formula & symmetry & functional & distance to the next conduction band of its spin [eV] \\
\hline
VO(AsO4) & Pna21 & ML-DFT-r2SCAN & 0.0 \\
Ba7Fe8CrAs16O44 & Pm & ML-r2SCAN+U & 0.0 \\
Ca2Mg2Mn2P2O11 & Cmm2 & ML-r2SCAN+U & 0.6 \\
Ca₂BiMnO₆ & C2/m & ML-r2SCAN+U & 1.0 \\
TiMo₂F₅ & P1̄ & ML-r2SCAN+U+rVV10 & 0.1 \\
PuI2Cl4 & C2/m & ML-r2SCAN+rVV10 & 0.1 \\
Rb₃OsO₅ & Cmcm & ML-DFT-r2SCAN & 0.0 \\
MnHF₃ & P2₁/c & ML-r2SCAN+U+rVV10 & 1.0 \\
Ba2CoN2 & C2/m & ML-DFT-r2SCAN & 0.2 \\
CuMn₅Cl₁₂ & C2/m & ML-r2SCAN+U+rVV10 & 3.7 \\
Na₃Rb₂OsO₆ & C2/m & ML-DFT-r2SCAN & 0.1 \\
Ca₂Mo₃O₈ & P6₃mc & ML-r2SCAN+U & 0.0 \\
Fe₄Tc₃Br₃Cl₁₈ & C2/c & ML-r2SCAN+U+rVV10 & 0.0 \\
Na₂PbFeF₈ & P2/m & ML-DFT-r2SCAN & 0.8 \\
BaCoCO₄ & P6₃ & ML-r2SCAN+U & 0.0 \\
Rb₂LiVF₆ & P3̄m1 & ML-r2SCAN+U+rVV10 & 2.0 \\
HfCr₂GeO₆ & R3 & ML-r2SCAN+U & 0.2 \\
MgGa₄FeMo₂Se₈O₆ & Cm & ML-r2SCAN+U & 0.2 \\
gamma-nickel orthosilicate & - & ML-r2SCAN+U & 0.0 \\
Y₃Ir₅O₁₂ & I4̄3m & ML-DFT-r2SCAN & 0.0 \\
C₂₀H₂₀CoS₂O₈ & P1̄ & ML-r2SCAN+rVV10 & 0.2 \\
Mg₃₀ScCrO₃₂ & P4/mmm & ML-r2SCAN+U & 0.1 \\
Fr2MoF6 & I4/mmm & ML-r2SCAN+U & 1.8 \\
UCo₂MoO₈ & Cc & ML-r2SCAN+U & 0.0 \\
NpSe2FCl & P-1 & ML-r2SCAN+rVV10 & 0.0 \\
Mn₃AlI₇ & R3̄ & ML-r2SCAN+U+rVV10 & 0.1 \\
Y₄CuGaS₆ & Pmn2₁ & ML-DFT-r2SCAN & 0.1 \\
Ga2VWO6 & C2/c & ML-r2SCAN+U & 0.0 \\
Ba₃Sn₂MoO₉ & C2/m & ML-r2SCAN+U & 0.6 \\
VFe₃P₄O₁₆ & P1̄ & ML-r2SCAN+U & 0.1 \\
Ca7Zr7Co14Cu4O47 & Pm & ML-r2SCAN+U & 0.0 \\
K₂VTcCl₉ & Pm & ML-r2SCAN+U+rVV10 & 0.0 \\